Surrogate-model predictions

With surrogate HSE06, we obtain for the complex formed by a F dopant on an O site and the Co interstitial in monoclinic hafnium dioxide (P2$_1$/c, #14) an association energy (Fermi level at the conduction band minimum, isolated defects minus complex) of 0.86 eV.